A fitted model's guesses for real and hypothetical materials (not first-principles results).

Compound; Method; Remark; Work of separation [J/m²]
film of Mo(110) on TiO2-terminated BaTiO₃(001) (cubic perovskite structure); ML-r²SCAN+rVV10; this method failed a lab check; 2.5
film of Ir(111) on Ta-terminated Ta₂AlC(0001) (211 MAX structure); ML-r²SCAN+rVV10; this method failed a lab check; 6.5
Ga(010) on WSi-ended W5Si3(110) (W5Si3 structure); ML-r²SCAN+rVV10; this method failed a lab check; 3.2
film of V(110) on Mo-terminated SrMoO₃(001) (cubic perovskite structure); ML-r²SCAN+rVV10; this method failed a lab check; 3.8
film of CuPd(110) on LiYF₄(101) (scheelite structure); ML-r²SCAN+rVV10; this method failed a lab check; 0.5
film of Rh(001) on W₂C(111) (ζ-Fe2N structure); ML-r²SCAN+rVV10; this method failed a lab check; 4.7
film of Rh(001) on Y₂SiO₅(1̄11) (X2 oxyorthosilicate structure); ML-r²SCAN+rVV10; this method failed a lab check; 1.4
Tl(0001) on NbO(110) (niobium monoxide structure); ML-r²SCAN+rVV10; this method failed a lab check; 1.7
Pt(111) on RuB2(110) (ruthenium diboride structure); ML-r²SCAN+rVV10; this method failed a lab check; 4.2
film of Tl(0001) on SnO₂(110) (rutile structure); ML-r²SCAN+rVV10; this method failed a lab check; 1.1
film of Pd(001) on Sn-terminated Zr₂SnC(0001) (211 MAX structure); ML-r²SCAN+rVV10; this method failed a lab check; 4.0
film of Mg(0001) on KMgF₃(110) (cubic perovskite structure); ML-r²SCAN+rVV10; this method failed a lab check; 0.5
film of La(001) on OsO₂(110) (rutile structure); ML-r²SCAN+rVV10; this method failed a lab check; 4.7
Sr(001) on GaN(10−10) (wurtzite structure); ML-r²SCAN+rVV10; this method failed a lab check; 1.6
Nb(110) on Sr-ended SrVO3(001) (cubic perovskite structure); ML-r²SCAN+rVV10; this method failed a lab check; 1.5
film of Tl(0001) on GeO₂(110) (rutile structure); ML-r²SCAN+rVV10; this method failed a lab check; 0.9
film of CuPd(110) on Ta₂C(011̄2) (anti-CdI2 structure); ML-r²SCAN+rVV10; this method failed a lab check; 3.9
film of Sb(0001) on Ni₂Si(210) (Co2Si structure); ML-r²SCAN+rVV10; this method failed a lab check; 1.3
film of Rh(111) on CoSi(110) (FeSi structure); ML-r²SCAN+rVV10; this method failed a lab check; 4.3
NiAl(110) on Mo2C(101) (ζ-Fe2N structure); ML-r²SCAN+rVV10; this method failed a lab check; 3.3
Ru(0001) on IrO2(100) (rutile structure); ML-r²SCAN+rVV10; this method failed a lab check; 3.4
film of Ta(110) on Nb-terminated Nb₂AlC(0001) (211 MAX structure); ML-r²SCAN+rVV10; this method failed a lab check; 5.2
W(110) on Ta3N5(110) (pseudobrookite structure); ML-r²SCAN+rVV10; this method failed a lab check; 2.7
film of Sc(0001) on TaN-terminated Ta₂N(1̄21̄1) (ε-Fe2N structure); ML-r²SCAN+rVV10; this method failed a lab check; 3.8